All values below are estimates from a machine-learned model of what the named method would give, not calculations or measurements. Some random noise has been added.

With ML-predicted r2SCAN, the work of separation (relaxed, with the impurity staying on whichever surface gives the lower energy) for Re(0001) in contact with tugarinovite-type MoO2(010) across an interface containing O impurities at 7.4e14 cm⁻² (remark: not checked against measurements) is 0.8 J/m².
With the ML-predicted r2SCAN+rVV10 functional, the relaxed adhesion energy (work per area to split the interface, minimized over which surface keeps the impurity) for Sn(100) on Ti-ended 211 MAX-type Ti2GaC(0001) with S at a coverage of 1.30 ML where the two meet (remark: this method has passed no lab check, and failed one on pairs that react) works out to 0.5 J/m2.
Evaluating the relaxed separation work for the interface between Pt(001) and lithium niobate-type LiNbO3(11-20) containing N at a coverage of 0.18 ML (remark: this method failed a lab check: a work of adhesion's change between two substrates) with ML-predicted r2SCAN+rVV10 gives about 0.7 J/m2.
Turning to the interface between Pd(001) and TiO2(110) (rutile structure) containing C at an areal density of 10.5 nm^-2 (remark: this method failed a lab check: a work of adhesion's change between two substrates), the ML-predicted r2SCAN+rVV10 interfacial work of separation amounts to 0.8 J/m².
The ML-predicted r2SCAN result for the interfacial work of separation of W(110)/anti-CdI2-type Ta2C(01-11) with 1.0e15 Cl atoms per square centimetre between film and substrate (remark: not checked against measurements) is about 1.3 J/m2.
When Au(111) deposited over H at a coverage of 0.19 ML on rock salt-type KCl(001) (remark: not checked against measurements) is treated with ML-predicted r2SCAN, the relaxed film-substrate work of separation is about 0.1 J/m².
The ML-predicted r2SCAN+rVV10 impurity-modified work of separation for rock salt-type HfN(110) covered first with 8.1e14 N atoms per square centimetre and then with W(110) (remark: this method has passed no lab check, and failed one on pairs that react) is 3.7 J/m2.
The ML-predicted r2SCAN+rVV10 functional places the relaxed film-substrate work of separation for Mo(110) deposited over 1/3 ML of B on SrO-ended SrTiO3(001) (cubic perovskite structure) (remark: this method failed a lab check: a work of adhesion's change between two substrates) at 2.0 J/m².
In this work, the interfacial work of separation for the Sn(100)/rock salt-type TaC(001) interface after the addition of N impurities at 1.1e15 cm⁻² (remark: this method has passed no lab check, and failed one on pairs that react) at the ML-predicted r2SCAN+rVV10 level is 0.90 J/m2.
With exchange and correlation described by ML-predicted r2SCAN, the work of adhesion (energy per area to part the interface into relaxed surfaces, leaving the impurity where the energy is lower) for a layer of W(110) on a substrate of WO2(111) (tugarinovite structure) with 8.2e14 atoms/cm² of Cr sandwiched between them (remark: not checked against measurements) is 2.0 J/m2.
Note that the ML-predicted r2SCAN+rVV10 relaxed work of adhesion for NiAl(110) on HfO2(111) (baddeleyite structure) with 9.6 O atoms per square nanometre between them (remark: this method failed a lab check: a work of adhesion's change between two substrates) is 1.95 J/m2.
Turning to Cr(110) on α-cristobalite-type SiO2(111) with 3/4 ML of N trapped beneath the film (remark: not checked against measurements), the ML-predicted r2SCAN relaxed separation work (lower of the values for leaving the impurity on the film or on the substrate) amounts to 0.2 J/m².
Q: What is the ML-predicted r2SCAN+rVV10 interfacial work of separation (both surfaces relaxed, impurity retained by the one that binds it more strongly) for the Ag(111)-on-YB6(111) (calcium hexaboride structure) interface carrying O at an areal density of 6.9 nm^-2 (remark: this method has passed no lab check, and failed one on pairs that react)? A: 0.4 J/m².
We report the ML-predicted r2SCAN+rVV10 interfacial work of separation (both surfaces relaxed, impurity retained by the one that binds it more strongly) for the Au(111)/rutile-type IrO2(110) stack with 4.2e14 atoms/cm² of S between the layers (remark: this method has passed no lab check, and failed one on pairs that react) as about 0.9 J/m².
Using ML-predicted r2SCAN, we find that the work of separation after relaxation for W(110) in contact with rock salt-type TaN(110) across an interface containing an amount of H equivalent to 0.17 ML (remark: not checked against measurements) is 3.6 J/m2.
